Approximate values from a learned model (not first-principles results):

We ran ML-r²SCAN on In$_{7}$VTi$_{2}$LaBa$_{2}$ (P6/mmm) and found that its predicted energy band gap is 0.00 eV. We ran ML-r2SCANh on Rb2Pd3US6 (No. 69) and found that its predicted energy band gap is 1.29 eV. We ran ML-r²SCAN on Cu$_{2}$BeGeSb$_{8}$S$_{16}$ (Immm) and found that its predicted energy band gap is 0.70 eV. We ran ML-r2SCAN+rVV10 on C$_{12}$H$_{12}$PdN$_{2}$O$_{6}$ (Cc) and found that its predicted energy band gap is 2.33 eV.